Rough figures, taken from calculations and perturbed at random.

If approximate r2SCAN+rVV10 with HSE06 band edges is used for a CF/MoTe2 heterobilayer (remark: this method failed a lab check: barrier for holes), the resulting valence band offset (MoTe2 relative to CF) is 3.55 eV.
When a BiBrTe/arsenene heterobilayer (remark: this method failed a lab check: barrier for holes) is treated with approximate r2SCAN+rVV10 with HSE06 band edges, the valence band offset (arsenene relative to BiBrTe) is 0.68 eV.
With the approximate r2SCAN+rVV10 with HSE06 band edges functional, the valence band offset (ZrS2 relative to PdSe2) for PdSe2 on ZrS2 (remark: this method failed a lab check: barrier for holes) works out to -0.8 eV.
We consider a BiTeBr/PbI2 heterobilayer (remark: this method failed a lab check: barrier for holes), for which the approximate r2SCAN+rVV10 with HSE06 band edges valence band offset (PbI2 relative to BiTeBr) is about 0.5 eV.
Approximate r2SCAN+rVV10 with HSE06 band edges valence band offset (Bi2Te2Se relative to BiOCl) for a BiOCl/Bi2Te2Se heterobilayer (remark: this method failed a lab check: barrier for holes): about 2.26 eV.
For the valence band offset (Mo0.25W0.75Se2 relative to WSi2N4) for a WSi2N4/Mo0.25W0.75Se2 heterobilayer (remark: this method failed a lab check: barrier for holes), the approximate r2SCAN+rVV10 with HSE06 band edges value is -0.13 eV.
Note that the approximate r2SCAN+rVV10 with HSE06 band edges valence band offset (Mo0.25W0.75Se2 relative to WTe2) for a WTe2/Mo0.25W0.75Se2 heterobilayer (remark: this method failed a lab check: barrier for holes) is about -0.71 eV.
The approximate r2SCAN+rVV10 with HSE06 band edges number for the valence band offset (Bi2Te2S relative to GaSe) of a GaSe/Bi2Te2S heterobilayer (remark: this method failed a lab check: barrier for holes) is 0.47 eV.
Checked the approximate r2SCAN+rVV10 with HSE06 band edges valence band offset (Mo0.25W0.75Se2 relative to GaS) for a GaS/Mo0.25W0.75Se2 heterobilayer (remark: this method failed a lab check: barrier for holes) and got about 1.59 eV.
The approximate r2SCAN+rVV10 with HSE06 band edges data give the valence band offset (WSe2 relative to TeO2) for a TeO2/WSe2 heterobilayer (remark: this method failed a lab check: barrier for holes) as 2.12 eV.
